# Machine-learning estimates for known or invented materials (not first-principles results)

The (211) surface of cubic Fe3Ni24Ge5 [No. 221] was studied in ML-r2SCAN meta-GGA, where its surface energy σ equals 2.2 J/m².
Within ML-r2SCAN+rVV10 with HSE06 band edges, Pmmn CuTe(001) on Fm-3m CdF2(111) (remark: this method failed a lab check) is found to have a Φ_Bn of 0.9 eV.
the interface between Si0.8B0.2O1.38N0.35 and GaN was studied in ML-r2SCAN with hybrid band edges (remark: a learned potential made the glass; this method failed a lab check), where its conduction-edge offset (Si0.8B0.2O1.38N0.35 relative to GaN) equals 3.8 eV.
Within ML-r2SCAN meta-GGA, the AuCo/ZrO2 interface, with 7 interfacial O atoms per nm² (remark: a learned potential made the glass) is found to have an ideal work of separation with unrelaxed surfaces of 2.6 J/m².
The v_Ca (q = 0) defect in hexagonal Ca11Ga3Co6BiAu4 [No. 189] (Ca-rich limit) was studied in ML-r2SCAN meta-GGA, where its formation energy equals 1.8 eV.
Within ML-r2SCAN meta-GGA, a dilute Al solute in Ni [Fm-3m] is found to have an enthalpy of solution from the pure element of -1.5 eV.
trigonal Mg3GaFe2Cu2Pt5 [No. 143] was studied in ML-r2SCAN meta-GGA, where its modulus of rigidity equals 51 GPa.
largely disordered AuRu on amorphous SiO2 was studied in ML-r2SCAN meta-GGA (remark: a learned potential made the glass; this method failed a lab check), where its gate electrode EWF equals 4.8 eV.
Within ML-r2SCAN+rVV10, C18H18O2 [P-1] is found to have a modulus of rigidity of 6 GPa.
Within ML-r2SCAN with HSE06 band edges, a MgGa2 contact on AlAs(001) (remark: this method failed a lab check) is found to have a Φ_Bn of 0.7 eV.
the interface of Al0.3125Ga0.6875As0.625P0.375 with MgS0.8125Te0.1875 on AlP(001) was studied in ML-HSE06 + spin-orbit coupling (remark: this method failed a lab check), where its valence-band offset (Al0.3125Ga0.6875As0.625P0.375 minus MgS0.8125Te0.1875) equals 1.1 eV.
Pd(001) on Y2Si2O7(110) (thortveitite structure) was studied in ML-r2SCAN+rVV10 (remark: this method failed a lab check), where its work of interfacial separation per unit area equals 1.1 J/m².